Estimates for ideal, clean interfaces

| Crystal | Method | Remark | Work of separation (WoS) [J m-2] |
|---|---|---|---|
| tetragonal TiAlN2(001) [rock salt (100)]/cubic Cu3NbSe4(100) | ML-predicted r²SCAN+rVV10 | this method failed a lab check: work of separation | 1.6 |
| orthorhombic NiGe(011)/fcc Al(111) | ML-predicted r²SCAN+rVV10 | - | 1.9 |
| Pm-3m KZnF3(110) on Fd-3m Lu2Ti2O7(110) | ML-predicted r²SCAN+rVV10 | - | 1 |
| hexagonal La(0001)/rhombohedral NaYS2(0001) | ML-predicted r²SCAN+rVV10 | this method failed a lab check: work of separation | 0.7 |
| Pm-3m ThRh3(110) on I4/mmm Sr4As2O(001) | ML-predicted r²SCAN+rVV10 | this method failed a lab check: work of separation | 2.1 |
| fcc Ag(110)/spinel ZnCr2O4(110) | ML-predicted r²SCAN+rVV10 | this method failed a lab check: work of separation | 1.3 |
| C40 NbGe2(10-10)/tetragonal Nb5Se4(110) | ML-predicted r²SCAN+rVV10 | - | 1.7 |
| AuCu3-type TmIn3(110)/α-Pt2Si(112) | ML-predicted r²SCAN+rVV10 | - | 2.8 |
| cubic TiIr3(111)/orthorhombic Fe3C(010) | ML-predicted r²SCAN+rVV10 | - | 5.2 |
| monoclinic AlGa3N4(010) [wurtzite (11-20)]/rhombohedral CdCN2(01-12) | ML-predicted r²SCAN+rVV10 | - | 0.9 |
| Fm-3m GdSb(100) on Cmcm HfSi2(010) | ML-predicted r²SCAN+rVV10 | - | 2.2 |
| tetragonal BaNb4O6(001)/chalcopyrite MgGeP2(001) | ML-predicted r²SCAN+rVV10 | this method failed a lab check: work of separation | 1.1 |
| Pnnm FeAs2(010) on Pca21 ZrO2(110) | ML-predicted r²SCAN+rVV10 | - | 1 |
| cubic NbC(100)/orthorhombic Co2Si(001) | ML-predicted r²SCAN+rVV10 | - | 2.9 |
| monoclinic ScNbO4(110)/sillenite Bi12SiO20(110) | ML-predicted r²SCAN+rVV10 | - | 1.1 |
| fcc Cu(100)/monoclinic HfSe3(001) | ML-predicted r²SCAN+rVV10 | this method failed a lab check: work of separation | 1.4 |